crystal; symmetry; method; room-temperature resistivity [μΩ cm]
Ti2B2C; P63/mmc; ML-r2SCAN meta-GGA; 9.4
Zr3Al3N; Fd-3m; ML-DFT (PBEsol); 120
ZrNb2P2; Immm; ML-r2SCAN meta-GGA; 26.7
cubic Mn3GdO; Pm-3m, #221; ML-DFT (PBEsol); 67
hexagonal LaRhIn; P-62m, #189; ML-r2SCAN meta-GGA; 90
monoclinic Y3Zn4Ga2; C2/m, #12; ML-r2SCAN meta-GGA; 35.8
Li3P2C6; Fmm2; ML-r2SCAN meta-GGA; 10.0
Sc6Ir5Ga; Immm; ML-r2SCAN meta-GGA; 14.9
orthorhombic Hf2Zr7Al3Pd4; Immm, #71; ML-r2SCAN meta-GGA; 119
tetragonal ZrTaCu; P4/nmm, #129; ML-DFT (PBEsol); 24.8
tetragonal Nd5AsS4; I4/m, #87; ML-r2SCAN meta-GGA; 21.3
SrAu5; P6/mmm; ML-r2SCAN meta-GGA; 14.7
orthorhombic MgGa2; Pbam, #55; ML-r2SCAN meta-GGA; 14.3
hexagonal Nb4NiSb8; P63/mmc, #194; ML-DFT (PBEsol); 90
V3WN4; P-6m2; ML-r2SCAN meta-GGA; 10.6
hexagonal zirconium diboride; P6/mmm, #191; ML-PBEsol+SOC; 5.8